However they are worded, all statements below give machine-learned estimates of the named method's results, not calculations or measurements. Some random noise has been added.

Using ML-predicted r2SCAN meta-GGA, we find that the dopant segregation energy (best interface site relative to the semiconductor interior, negative if the interface is preferred) for one F atom in an interstitial position at the Ir/Si(110) interface (remark: an idealized interface) is about -1.4 eV.
ML-predicted r2SCAN+rVV10 predicts the interfacial work of separation for Ru(0001) deposited over 7.4 atoms of O per square nanometre on MoO₂(1̄01) (remark: this method has passed no lab check, and failed one on pairs that react) to be 1.5 J/m².
If ML-predicted r2SCAN+rVV10 is used for In(101) in contact with tetragonal zirconia-structured HfO₂(101) across an interface containing Si impurities at 1.2e15 cm⁻² (remark: this method failed a lab check: a work of adhesion's change between two substrates), the resulting interfacial work of separation (both surfaces relaxed, impurity retained by the one that binds it more strongly) is 0.9 J/m².
The ML-predicted r2SCAN meta-GGA data give the film-substrate work of separation (including relaxation, with the impurity remaining on the surface where it is more stable) for Ru(0001)/C-terminated W₂C(110) with a sheet density of 8.4e14 Al atoms per cm² between film and substrate (remark: not checked against measurements) as about 2.9 J/m².
With exchange and correlation described by ML-predicted r2SCAN meta-GGA, the interfacial dopant segregation energy for the Mn interstitial in the interfacial region of Pb (fcc)/SiGe(100) (remark: an idealized interface) is about -1.31 eV.
Our ML-predicted HSE06 hybrid DFT estimate of the binding energy (positive if they attract) (between neutral defects) for the Au-O pair (Au_{Si}–O_{N}) in β-Si3N4 is about 5.29 eV.
If you need the relaxed work of adhesion for a layer of AgMg(110) on a substrate of MoB₂(101̄4) with an amount of P equivalent to 2/3 ML sandwiched between them (remark: this method has passed no lab check, and failed one on pairs that react), ML-predicted r2SCAN+rVV10 gives 1.7 J/m².
Turning to an interstitial Au atom at the interface between MoNi₄ and Si(111) (remark: an idealized interface), the ML-predicted r2SCAN meta-GGA minimum segregation energy (interface minus semiconductor interior, at the most favourable site) amounts to -1.8 eV.
The energy of segregation (dopant at the optimal interface site minus dopant in the semiconductor) that ML-predicted r2SCAN meta-GGA assigns to interstitial Ti at the interface that SiGe(110) forms with Lu (hcp) (remark: an idealized interface) is -2.0 eV.
The minimum segregation energy (interface minus semiconductor interior, at the most favourable site) for the Ag interstitial at the junction of TaPt₂ (relaxed from COD 1523693) and Si(100) (remark: an idealized interface), according to ML-predicted r2SCAN meta-GGA, is -2.00 eV.
The ML-predicted HSE06 hybrid DFT binding energy (positive if they attract) (between neutral defects) for interstitial Pt next to interstitial vanadium in BN (F-43m) is 3.1 eV.
If you need the relaxed work of separation for the Cu₃Au(111)/AlF₃(101̄0) interface after the addition of 8.3 atoms of S per square nanometre (remark: not checked against measurements), ML-predicted r2SCAN meta-GGA gives 0.1 J/m².
With the ML-predicted r2SCAN+rVV10 functional, the relaxed separation energy per unit area for Cr(110)/Y₂SiO₅(001) with Cr at a dose of 4.8e14 cm^-2 between film and substrate (remark: this method failed a lab check: a work of adhesion's change between two substrates) works out to 1.7 J/m².
